## Au3 Sc4 Ta1 [I4/mcm]
ML-PBEsol results
E_form: -0.5 eV/atom

## Fr1 Rb1 Sb3 [Fmmm]
ML-r2SCAN+rVV10 results
CBM effective mass: 0.5 m_0

## LaScO3/AgNbO3 heterostructure on Ba0.5Sr0.5Sn0.25Ge0.75O3(001)
an ML model of a dielectric-dependent hybrid+SOC results
remark: this method failed a lab check
VBO (LaScO3 relative to AgNbO3): -0.8 eV

## monolayer WSi2N4 on ZrC(100)
ML-r2SCAN+rVV10 with HSE06 band edges results
remark: this method failed a lab check
Schottky barrier height for electrons: 0.7 eV